Formula	Space group	Case	Functional	Remark	Result
amorphous Ta67Mg20La13 oxide	-	-	ML-DFT-r2SCAN	a learned potential made the glass	predicted Eg (with band tails) 3.8 eV
omega-hafnium metal	-	phosphorus dissolved at low concentration	ML-DFT-r2SCAN	-	heat of solution with respect to the pure elemental solute -0.9 eV
Ca2SnI6 (calcium tin iodide)	P-31m, trigonal	(2-1-12) facet	ML-DFT-r2SCAN	-	surface energy γ 0.1 J/m^2
Gd5Mo2O12	C2	Mo and Gd on each other's sites, charge: 0	ML-r²SCAN+U	-	E_f (close antisite pair) 2.3 eV
TiZnAl17As19 (titanium zinc aluminum arsenide)	P1, triclinic	-	ML-r²SCAN+rVV10	-	formation enthalpy -0.6 eV/atom
Al3Sc(111) on Hf-ended SrHfO3(010) (orthorhombic perovskite structure)	-	-	ML-r²SCAN+rVV10 with HSE06 band edges	-	barrier height ΦBn 1.9 eV
Ag2GaBO4	R-3m	(11-20) surface	ML-RPBE	-	ΔE_ads(CO) at the RPBE level -0.4 eV
Ag(001) in contact with YTaO4(010)	-	-	ML-r²SCAN+rVV10	this method failed a lab check	work of separation 0.5 J/m^2
melt-quenched amorphous Al25.4Si7P4.4O63.2	-	-	ML-DFT-r2SCAN	a learned potential made the glass	εs 6.6
Y3Ta2NbGaSi5	C222, orthorhombic	-	ML-DFT-r2SCAN	-	room-temperature resistivity 45 μΩ·cm
β-Al0.25In0.25Ga1.5O3/β-(Al0.375Ga0.625)2O3 (substrate: β-Al1.5Ga0.5O3(010))	-	-	an ML model of a dielectric-dependent hybrid + SOC	this method failed a lab check	valence-band edge of the first layer above that of the second layer 0.1 eV
Li-Ir-Al compound Li2IrAl2	R-3m, rhombohedral	(0001) facet	ML-DFT-r2SCAN	-	work function 2.7 eV